Surrogate-model predictions

Formula & Functional & Remark & Work of separation [J/m²] \\
\hline
orthorhombic hafnium pentatelluride (010) on α-Ti$_{3}$SiC$_{2}$(0001) & ML-predicted r2SCAN+rVV10 & - & 2.44 \\
tetragonal calcium hydride chloride (001) on orthorhombic barium iodide (100) & ML-predicted r2SCAN+rVV10 & - & 0.2 \\
Hf(0001) on Ti-ended Ti2AlC(0001) (211 MAX structure) & ML-predicted r2SCAN+rVV10 & this method has passed no lab check, and failed one on pairs that react & 4.2 \\
cubic germanium telluride (100) on trigonal titanium disulfide (0001) & ML-predicted r2SCAN+rVV10 & - & 0.47 \\
sodium(110) bonded to ilmenite-structured zinc metatitanate (10−14) & ML-predicted r2SCAN+rVV10 & this method failed a lab check: a work of adhesion's change between two substrates & 1.15 \\
tetragonal Nb$_{4}$O$_{5}$(100) on cubic strontium telluride (100) & ML-predicted r2SCAN+rVV10 & this method failed a lab check: work of separation & 1.14 \\
bcc tungsten(100) on hexagonal Pd$_{2}$Ge(10-10) & ML-predicted r2SCAN+rVV10 & - & 4.28 \\
rhombohedral nickel subsulfide (10-11) on hcp lutetium(10-10) & ML-predicted r2SCAN+rVV10 & - & 3.29 \\